Output of a DFT surrogate for materials that may not exist.

With ML-r²SCAN, we obtain for AgPtPd6 (No. 10) a CIELAB lightness of 86.3.
Calculations on PbBi2Sc (No. 225) with ML-r²SCAN yield a CIELAB lightness of 85.2.
With ML-r²SCAN, we obtain for Co2GeTe5 (No. 194) a CIELAB lightness of 77.7.
Calculations on Pd2In2Ba (No. 11) with ML-r²SCAN yield a CIELAB lightness of 83.6.
Calculations on Sn2PtRuLa (No. 129) with ML-r²SCAN yield a CIELAB lightness of 76.7.
With ML-r²SCAN, we obtain for Pd3TiGe4 (No. 6) a CIELAB lightness of 79.6.
With ML-r²SCAN, we obtain for Nb6MoPd (I4/mmm) a CIELAB lightness of 84.3.
With ML-r²SCAN, we obtain for PdSr2 (No. 62) a CIELAB lightness of 77.5.
With ML-r²SCAN, we obtain for ZnNb4C2P (No. 187) a CIELAB lightness of 75.9.
With ML-r²SCAN, we obtain for ZrMnSc4 (No. 123) a CIELAB lightness of 74.2.
Calculations on SnIn3Ba4 (No. 25) with ML-r²SCAN yield a CIELAB lightness of 72.5.
Calculations on Sn3Ni2Hf3 (No. 63) with ML-r²SCAN yield a CIELAB lightness of 74.3.